Machine-learning estimates for known or invented materials (not simulated directly):

a-(ZnO)₀.₆₈₉(GeO₂)₀.₂₁₉(Ga₂O₃)₀.₀₉₃ was studied in ML-r2SCAN+rVV10 (remark: a learned potential made the glass), where its average cation coordination number equals 4.30.
Pd8FTe2 in C2/m was studied in ML-r²SCAN, where its interband ε_2 at 0.5 eV equals 65.